# ML estimates for possibly hypothetical materials (not calculations)

Compound  Space group  Theory  Elastic stiffness constant C11 [GPa]
TiNb4Ir5  P4/mmm  ML-DFT-r2SCAN  457
Al₃Ni₄Si  R3  ML-DFT-r2SCAN  314
W₄TaC₅  Amm2  ML-DFT-r2SCAN  629
La₄C₃N  R3̄m  ML-DFT-r2SCAN  153
CaZn2Cr  Amm2  ML-DFT-r2SCAN  92
Ca2NbCo2Ge2O12  P21/m  ML-r2SCAN+U  217
BiLaO₃  C2/c  ML-DFT-r2SCAN  81
ZrCaLa₂As₄  P2/m  ML-r2SCAN+rVV10  131
CoRaP  P4̄m2  ML-DFT-r2SCAN  113
Ba₂Ge₃Sb  Pmm2  ML-DFT-r2SCAN  63
Cr₂MnCuO₆  P1  ML-r2SCAN+U  353
Al₅Au₃Mg  P4/nmm  ML-DFT-r2SCAN  151
ordered ScGa₀.₁₂₅Al₀.₈₇₅O₃  Pm3̄m  ML-DFT-r2SCAN  400
Au₂PtNiCa  I4̄m2  ML-DFT-r2SCAN  162
Mg3ZnCu4F14  I41/a  ML-r2SCAN+U  154
AuSr4Ag8  C2/m  ML-DFT-r2SCAN  67
Se₁₂H₈CuN₁₀  P2₁/c  ML-r2SCAN+rVV10  32
AlHfRu₂  P4/mmm  ML-DFT-r2SCAN  356
Fe₄Zr₂ScSi₄  P2₁/m  ML-DFT-r2SCAN  249
NiMn4Au3  P42/mnm  ML-DFT-r2SCAN  162
Al₃CuAs₂Te₂  P4̄m2  ML-r2SCAN+rVV10 and r2SCAN  122
K₂CAsPO₇  P2₁/m  ML-DFT-r2SCAN  46
Mg2MnO4  Cmmm  ML-r2SCAN+U  254
TiGe₅Mo₄  C2/m  ML-DFT-r2SCAN  310